Q: What does ML-HSE06 give for the point defect Sr$_{\mathrm{i}}$ in orthorhombic strontium orthostannate in #64 (remark: further charges may be stable)?
A: The transition level ε(+/0) measured from the VBM is 4.68 eV.

Task: estimate the ML-HSE06 result for the point defect S$_{\mathrm{Mg}}$ in tetragonal Mg$_2$SSe in #115 (remark: further charges may be stable).
Answer: transition level ε(+/0) measured from the VBM 0.96 eV

Q: What does ML-HSE06 give for the point defect H$_{\mathrm{i}}$ in monoclinic TaPO$_5$ in #14 (remark: further charges may be stable)?
A: The transition level ε(+/0) measured from the VBM is 4.45 eV.

Task: estimate the ML-r2SCAN with HSE06 band edges result for the point defect Sn$_{\mathrm{In}}$ in tetragonal GaInN$_2$ in #122 (remark: further charges may be stable).
Answer: transition level ε(+/0) measured from the VBM 1.47 eV

Q: What does ML-HSE06 give for interstitial H in In4Sn3O12 in P1 (remark: further charges may be stable)?
A: The transition level ε(+/0) measured from the VBM is 2.75 eV.

Task: estimate the ML-r2SCAN with HSE06 band edges result for the point defect N$_{\mathrm{O}}$ in weberite-type TaY$_3$O$_7$ in #20 (remark: further charges may be stable).
Answer: transition level ε(+/0) measured from the VBM 1.41 eV

Q: What does ML-HSE06 give for the point defect Te$_{\mathrm{Si}}$ in monoclinic InSiTe$_3$ in #12 (remark: further charges may be stable)?
A: The transition level ε(+/0) measured from the VBM is 0.48 eV.

Q: What does ML-HSE06 give for the point defect Co$_{\mathrm{Ga}}$ in cubic Ga$_5$Bi$_3$O$_{12}$ in #230 (remark: further charges may be stable)?
A: The transition level ε(+/0) measured from the VBM is 0.52 eV.

Q: What does ML-r2SCAN with HSE06 band edges give for the point defect P$_{\mathrm{i}}$ in triclinic La$_2$SbPS$_6$ in #1 (remark: further charges may be stable)?
A: The transition level ε(+/0) measured from the VBM is 1.33 eV.

Q: What does ML-HSE06 give for N on O's site in CaZrSi2O7 in C2 (remark: further charges may be stable)?
A: The transition level ε(+/0) measured from the VBM is 1.36 eV.

Q: What does ML-HSE06 give for the point defect Sb$_{\mathrm{Sn}}$ in orthorhombic SnZrS$_3$ in #62 (remark: further charges may be stable)?
A: The transition level ε(+/0) measured from the VBM is 1.45 eV.

Q: What does ML-HSE06 give for interstitial Sc in Sc2Si2O7 in P21/c (remark: further charges may be stable)?
A: The transition level ε(+/0) measured from the VBM is 5.72 eV.

Q: What does ML-r2SCAN+rVV10 with HSE06 band edges give for the point defect In$_{\mathrm{Cd}}$ in tetragonal Cd$_3$HgTe$_4$ in #121 (remark: further charges may be stable)?
A: The transition level ε(+/0) measured from the VBM is 1.14 eV.

Q: What does ML-r2SCAN with HSE06 band edges give for Bi on O's site in GaPO4 in P3121 (remark: further charges may be stable)?
A: The transition level ε(+/0) measured from the VBM is 3.78 eV.

Task: estimate the ML-HSE06 result for interstitial Mo in La2Mo2O9 in P-1 (remark: further charges may be stable).
Answer: transition level ε(+/0) measured from the VBM 3.68 eV

Task: estimate the ML-HSE06 result for a Sm substitutional on Ag in Ga₃AgAs₂Se₂ in P4̄m2 (remark: further charges may be stable; 4f levels left out).
Answer: transition level ε(+/0) measured from the VBM 0.96 eV

Q: What does ML-r2SCAN with HSE06 band edges give for the point defect Si$_{\mathrm{Sb}}$ in cubic titanium cobalt antimonide in #216 (remark: further charges may be stable)?
A: The transition level ε(+/0) measured from the VBM is 0.17 eV.

Task: estimate the ML-HSE06 result for the point defect V$_{\mathrm{N}}$ in monoclinic C$_5$H$_{12}$GaN in #14 (remark: further charges may be stable).
Answer: transition level ε(+/0) measured from the VBM 1.44 eV

Q: What does ML-r2SCAN with HSE06 band edges give for the point defect Ho$_{\mathrm{Li}}$ in tetragonal lithium cyanamide in #139 (remark: further charges may be stable; 4f levels left out)?
A: The transition level ε(+/0) measured from the VBM is 3.27 eV.

Q: What does ML-r2SCAN+rVV10 with HSE06 band edges give for the point defect H$_{\mathrm{i}}$ in cubic rubidium hexachloroplatinate in #225 (remark: further charges may be stable)?
A: The transition level ε(+/0) measured from the VBM is 1.69 eV.

Task: estimate the ML-r2SCAN+rVV10 with HSE06 band edges result for the point defect Zn$_{\mathrm{Ag}}$ in tetragonal ZnAg$_2$SiTe$_4$ in #121 (remark: further charges may be stable).
Answer: transition level ε(+/0) measured from the VBM 0.95 eV

Q: What does ML-r2SCAN+rVV10 with HSE06 band edges give for the point defect Tm$_{\mathrm{Cd}}$ in orthorhombic rubidium cadmium chloride in #62 (remark: further charges may be stable; 4f levels left out)?
A: The transition level ε(+/0) measured from the VBM is 4.15 eV.

Task: estimate the ML-DD-RSH-CAM result for the point defect V$_{\mathrm{O}}$ in tetragonal Li$_3$NaO$_2$ in #129 (remark: further charges may be stable).
Answer: transition level ε(+/0) measured from the VBM 5.31 eV

Q: What does ML-HSE06 give for the point defect V$_{\mathrm{As}}$ in triclinic AsI$_3$F$_6$ in #2 (remark: further charges may be stable)?
A: The transition level ε(+/0) measured from the VBM is 0.50 eV.

Q: What does ML-r2SCAN with HSE06 band edges give for the point defect Mg$_{\mathrm{Li}}$ in half-Heusler AlLiGe (remark: further charges may be stable)?
A: The transition level ε(+/0) measured from the VBM is 0.37 eV.

Q: What does ML-HSE06 give for Br on Se's site in W3Te2Se4 in P-6m2 (remark: further charges may be stable)?
A: The transition level ε(+/0) measured from the VBM is 0.99 eV.

Task: estimate the ML-r2SCAN with HSE06 band edges result for interstitial Sr in SrCd2As2 in P-3m1 (remark: further charges may be stable).
Answer: transition level ε(+/0) measured from the VBM 0.98 eV

Q: What does ML-r2SCAN with HSE06 band edges give for Al on Si's site in SrCaSi in Pnma (remark: further charges may be stable)?
A: The transition level ε(+/0) measured from the VBM is 0.19 eV.

Task: estimate the ML-r2SCAN with HSE06 band edges result for the point defect La$_{\mathrm{Sr}}$ in monoclinic ScAuSrSe$_3$ in #11 (remark: further charges may be stable).
Answer: transition level ε(+/0) measured from the VBM 0.72 eV

Task: estimate the ML-r2SCAN with HSE06 band edges result for Tm on Ca's site in CaMgGe in Pnma (remark: further charges may be stable; 4f levels left out).
Answer: transition level ε(+/0) measured from the VBM 0.28 eV

Q: What does ML-r2SCAN with HSE06 band edges give for the point defect Se$_{\mathrm{Cl}}$ in monoclinic MoErO$_4$Cl in #12 (remark: further charges may be stable; 4f levels left out)?
A: The transition level ε(+/0) measured from the VBM is 2.11 eV.

Task: estimate the ML-r2SCAN with HSE06 band edges result for the point defect Cr$_{\mathrm{Tm}}$ in monoclinic CrTmO$_4$F in #12 (remark: further charges may be stable; 4f levels left out).
Answer: transition level ε(+/0) measured from the VBM 1.53 eV